# Properties predicted by machine learning

When HgSiS (#193) is calculated with ML-r2SCAN+rVV10, the estimated band gap is 0.07 eV. When a TiCr2/InAlP2 (110) stack is calculated with ML-DFT-r2SCAN, the interfacial energy σ is 0.17 J m-2. We ran ML-RPBE on a Cu5ZnAl2(010) slab (#65) and found that its workfunction is 4.55 eV. We ran ML-DFT-r2SCAN on CrCo3 (#194) and found that its enthalpy of formation is 0.17 eV atom⁻¹. We ran ML-r2SCAN+rVV10 with HSE06 band edges on a P6_3mc CdS (10-10)/I4_1/amd CaCrO4 (100) junction and found that its VBO (CdS − CaCrO4) is 2.25 eV. We ran ML-r2SCAN+rVV10 on Ga2SbS4 (#126) and found that its enthalpy of formation is -0.65 eV atom⁻¹. We ran ML-r2SCAN+rVV10 on an InBiIrPt2S6(01-12) slab (#166) and found that its surface formation energy is 0.74 J m-2. We ran ML-DFT-r2SCAN on Zn and Al on each other's sites in Sr2Zn2Al (Immm) (charge: 0) and found that its formation energy of a close antisite pair is 0.13 eV.